Estimates, from a fitted model

# ML-estimated volume per atom [Å³ per atom]; ML-estimated fusion temperature [K]; ML-estimated Debye temperature [kelvin]
TbFeSi2: 16.43, 1700, 425
K₃Cu₄.₈₅Zn₀.₁₅O₄: 18.70, 1100, 243
Sc₅Ge₁₇Fe₄Os₆: 15.60, 1500, 336
Cd₂AgHS₂O₇: 13.38, 930, 260
Sr2PdF8: 14.35, 1000, 302
EuAg₀.₆₉Cu₁.₃₁Si₂: 17.61, 1400, 303
Zn₂Be₃Na₂F₁₂ (P2₁3): 11.65, 890, 389
ZnLaKO₃: 15.91, 1600, 360
Te₄Pt₉: 18.92, 1400, 201
PdGa₂Sc: 16.59, 1400, 332
GdSi₂Pt: 17.89, 1900, 330
MnBa₂Se₂Cl₂O₆ (Pnnm): 18.75, 1100, 253
Ba₀.₉₅Ca₀.₀₅Ti₀.₉₄Sn₀.₀₆O₃: 12.85, 1800, 423
O6K5NaSe27: 26.7, 580, 162
Tm₃NdKSbS₈: 23.7, 1500, 249
MnLi₂P₂O₈: 11.05, 1100, 521
CaP4H6S2O16: 11.78, 670, 378
Hg₂CuSO₆ (P1̄): 13.54, 970, 233
Sr₂PBrO₄: 16.54, 1800, 349
Cu₂TaRbS₄ (Ama2): 24.1, 1200, 204
Li₃Si: 15.86, 1000, 521
LaB₃F₁₂: 13.12, 570, 306
Be₄CsAs₃: 18.55, 1700, 359
NaGe₂YH₂O₇: 12.28, 1200, 404